# ML estimates for materials that may not exist

Q: What does ML-r2SCAN meta-GGA give for GeZn4Ga (C2/m)?
A: The bare plasma frequency ω_pl is 7.9 eV.

Q: What does ML-r2SCAN meta-GGA give for orthorhombic O6AuGe (Amm2)?
A: The bare plasma frequency ω_pl is 1.5 eV.

Task: estimate the ML-r2SCAN meta-GGA result for rhombohedral Ta2V3Al (R-3m).
Answer: bare plasma frequency ω_pl 3.4 eV

Task: estimate the ML-r²SCAN, from the Fermi surface result for orthorhombic La4NiGa3 (Pmm2).
Answer: average plasma frequency 2.4 eV